Read every value below as a machine-learned estimate of what the stated method would give, not as a calculation or measurement. Some random noise has been added.

Next is substitutional Ga at the buried interface of ErSi (CrB type)-covered Ge(110) (remark: an idealized interface), where ML-estimated r2SCAN puts the best-site segregation energy (interface minus semiconductor interior) at -0.5 eV.
The ML-estimated r2SCAN number for the best-site segregation energy (interface minus semiconductor interior) of an interstitial Mo atom where Gd5Si3 meets Si(111) (remark: an idealized interface) is -2.5 eV.
At the ML-estimated HSE06 level, the incremental interstitial binding energy for silicon containing the Au_i defect attached to a vacancy with four Sn on neighbouring lattice sites (remark: all defects neutral) is 2.4 eV.
In the ML-estimated r2SCAN description of the Au3Cu (relaxed from COD 1510492)/Si(001) heterointerface hosting an interstitial C atom (remark: an idealized interface), the interfacial segregation energy is -1.16 eV.
For the Ag/Ge(001) heterointerface hosting N at a site normally held by Ge (remark: an idealized interface), the ML-estimated r2SCAN segregation energy per atom (most stable interface position minus a position inside the semiconductor) is -1.37 eV.
The ML-estimated HSE06 functional places the binding energy (separated minus paired, all defects neutral) for the Al_Sn substitutional defect and a single Sb atom replacing O side by side in SnO at 0.25 eV.
In the case of the Li-on-Zr substitution paired with the Zr monovacancy at nearest-neighbour distance in monoclinic ZrO2, the binding energy (separated minus paired, all defects neutral) from ML-estimated HSE06 is -0.63 eV.
The neutral complex binding energy obtained with ML-estimated HSE06 for the nearest-neighbour pair of interstitial C and the Sc_Al substitutional defect in AlAs (F-43m) is 1.3 eV.
Entry for an interstitial H atom with one Ni atom in an interstitial position as its nearest neighbour in Si (Fd-3m) (remark: all defects neutral): ML-estimated HSE06 defect-defect binding energy = 1.3 eV.
ML-estimated HSE06 | the nearest-neighbour pair of Co at an interstitial site and Ru at an interstitial site in SiGe, ordered as zinc blende (the real alloy is random) | pair binding energy (energy of the isolated neutral defects minus that of the neutral pair) | 0.98 eV
Note that the ML-estimated HSE06 pair binding energy (neutral charge states, negative if unbound) for substitutional Sc on the Al site next to the As_O substitutional defect in θ-Al2O3 is -0.1 eV.
Within the ML-estimated HSE06 approximation, the binding energy for a single Bi atom replacing O immediately neighbouring interstitial Ti in GeO2 (P42/mnm) (remark: all defects neutral) takes the value 0.28 eV.
Evaluating the binding energy (drop in energy from two distant neutral defects to one neutral pair) for substitutional P on the Ge site and a single Ru interstitial on neighbouring sites in SiGe, ordered as zinc blende (the real alloy is random) with ML-estimated HSE06 gives about 0.7 eV.
Note that the ML-estimated r2SCAN best-site segregation energy for substitutional Se on the Si site at the buried interface of HfIr3-covered Si(111) (remark: an idealized interface) is -2.19 eV.
For the binding energy (neutral pair relative to its separate neutral parts, positive if bound) of an interstitial vanadium atom and a single Br atom replacing Ge on neighbouring sites in germanium, ML-estimated HSE06 yields 2.5 eV.
Our ML-estimated r2SCAN estimate of the separation energy per unit area (after relaxation, impurity kept on the side that minimizes the energy) for the Cr(110)/Pb-ended tetragonal perovskite-type PbTiO3(100) interface with N at 0.81 monolayer coverage (remark: not checked against measurements) is about 0.0 J/m2.
